Surrogate-model predictions

Crystal, Functional, Remark, Work of separation [J/m2]
film of SrPd₅(0001) [P6/mmm] on Y₂C(0001) [R-3m], estimated r²SCAN+rVV10, -, 3.9
P63/mmc Lu(0001) on Fm-3m PrH2(111), estimated r²SCAN+rVV10, -, 1.8
P-3m1 NiTe2(0001) on F-43m GaN(111)A, estimated r²SCAN+rVV10, this method failed a lab check: work of separation, 1.1
film of LaRh₂(110) [Fd-3m] on PdS(101) [P4₂/m], estimated r²SCAN+rVV10, this method failed a lab check: work of separation, 2.9
film of LaOCl(001) [P4/nmm] on Sb₂TeSe₂(0001) [R3m], estimated r²SCAN+rVV10, -, 0.2
Pm-3m FeNi3(110) on Pnma Ni2Si(100), estimated r²SCAN+rVV10, -, 4.7
film of Ga(100) [Cmce] on YRh₂(111) [Fd-3m], estimated r²SCAN+rVV10, -, 3.3
film of Co(0001) on BeAl₂O₄(101) (olivine type), estimated r²SCAN+rVV10, this method failed a lab check: a work of adhesion's change between two substrates, 1.4
film of Sb₂Se₃(101) [Pnma] on LaAsTe(001) [Pnma], estimated r²SCAN+rVV10, -, 0.5
film of MgGeN₂(010) [Pna2₁] on Sr₂Ge(001) [Pnma], estimated r²SCAN+rVV10, -, 1
film of Cs(100) [Im-3m] on LaRu₂(100) [Fd-3m], estimated r²SCAN+rVV10, -, 0.9
film of MoGe₂(101) [Pnma] on Pt₂Ge(10-10) [P-62m], estimated r²SCAN+rVV10, -, 3.1